ML-DFT (r2SCAN) gives scandium pyrosilicate [C2/m] (300 K) a κ_lat without phonon-isotope scattering of 10.4 W m⁻¹ K⁻¹.
ML-DFT (r2SCAN) gives BaLa4BiN5 [I4/mmm] an estimated VBM–CBM gap of 0.00 eV.
ML-r2SCAN+rVV10 gives Cs4K3LiCaGe3Br16 [P-1] a hole effective mass m_h* of 2.09 m₀.
ML-hybrid DFT (HSE06) gives Ca4FeGa3O10 [P2_1/c] a high-frequency dielectric constant ε_∞ of 3.47.